Machine-learning estimates, not calculations

aluminum(111) (Fm3̄m)/hafnium trisulfide (001) (P2₁/m) junction / ML-estimated r2SCAN+rVV10 (remark: this method failed a lab check: work of separation) / separation work: 0.68 J m-2
titanium digermanide (111) (Fddd)/Ru₂Si(100) (Pnma) junction / ML-estimated r2SCAN+rVV10 / separation work: 3.85 J m-2
P21/m TaSe3(10-1) on Pnma LaYO3(110) / ML-estimated r2SCAN+rVV10 (remark: this method failed a lab check: work of separation) / separation work: 0.42 J m-2
chromium antimonide (101̄0) (P6₃/mmc)/magnesium(0001) (P6₃/mmc) junction / ML-estimated r2SCAN+rVV10 / separation work: 1.38 J m-2
chromium(100) (Im3̄m)/barium zincate (101̄0) (P3₁21) junction / ML-estimated r2SCAN+rVV10 (remark: this method failed a lab check: work of separation) / separation work: 2.28 J m-2
Ir₃Si(101) (I4/mcm)/cobalt distannide (100) (I4/mcm) junction / ML-estimated r2SCAN+rVV10 / separation work: 2.72 J m-2
SrHg(100) (Pm3̄m)/HfPdSn(100) (F4̄3m) junction / ML-estimated r2SCAN+rVV10 (remark: this method failed a lab check: work of separation) / separation work: 1.87 J m-2
NiMnSb(100) (F4̄3m)/calcium(100) (Fm3̄m) junction / ML-estimated r2SCAN+rVV10 / separation work: 2.35 J m-2
N-ended ditantalum nitride (0001) (ε-Fe2N structure) with a calcium(001) overlayer / ML-estimated r2SCAN+rVV10 (remark: this method has passed no lab check, and failed one on pairs that react) / ideal work of separation (W_sep): 2.48 J m-2
CaAgAs(101̄0) (P6̄2m)/SrMg₂N₂(0001) (P3̄m1) junction / ML-estimated r2SCAN+rVV10 / separation work: 1.19 J m-2
LaMg(111) (Pm3̄m)/BaMoO₃(100) (Pm3̄m) junction / ML-estimated r2SCAN+rVV10 / separation work: 2.98 J m-2
Fm-3m VH2(111) on Cmce Ga(100) / ML-estimated r2SCAN+rVV10 / separation work: 1.4 J m-2
Fd-3m LiGa(111) on Cmcm HfGe2(001) / ML-estimated r2SCAN+rVV10 / separation work: 1.2 J m-2
Nb₂Se(100) (C2/m)/VIr₃(111) (Pm3̄m) junction / ML-estimated r2SCAN+rVV10 / separation work: 3.16 J m-2
tungsten(110) (Im3̄m)/RbSmS₂(0001) (R3̄m) junction / ML-estimated r2SCAN+rVV10 (remark: this method failed a lab check: work of separation) / separation work: 0.33 J m-2
dimolybdenum boride (001) (I4/mcm)/zinc selenide (110) (F4̄3m) junction / ML-estimated r2SCAN+rVV10 (remark: this method failed a lab check: work of separation) / separation work: 2.28 J m-2
Na(110) on MgWO4(−111) (wolframite structure) / ML-estimated r2SCAN+rVV10 (remark: this method failed a lab check: a work of adhesion's change between two substrates) / ideal work of separation (W_sep): 0.8 J m-2
zirconia(111̄) (P2₁/c)/calcium oxide (100) (Fm3̄m) junction / ML-estimated r2SCAN+rVV10 / separation work: 1.04 J m-2
dinickel boride (112) (CuAl2 structure) with an osmium(0001) overlayer / ML-estimated r2SCAN+rVV10 (remark: this method has passed no lab check, and failed one on pairs that react) / ideal work of separation (W_sep): 4.82 J m-2
thorium(100) (Fm3̄m)/SRO(010) (Pnma) junction / ML-estimated r2SCAN+rVV10 / separation work: 5.58 J m-2
P4/mmm NbIr(101) on Pm-3m FeNi3(111) / ML-estimated r2SCAN+rVV10 / separation work: 4.61 J m-2
Fm-3m Ca(100) on Fm-3m PbSe(100) / ML-estimated r2SCAN+rVV10 (remark: this method failed a lab check: work of separation) / separation work: 1.42 J m-2
cobalt distannide (110) (I4/mcm)/Sr₃Ti₂O₇(001) (I4/mmm) junction / ML-estimated r2SCAN+rVV10 (remark: this method failed a lab check: work of separation) / separation work: 0.82 J m-2
Zr(0001) on Ti-ended Ti2GaC(0001) (211 MAX structure) / ML-estimated r2SCAN+rVV10 (remark: this method has passed no lab check, and failed one on pairs that react) / ideal work of separation (W_sep): 4.07 J m-2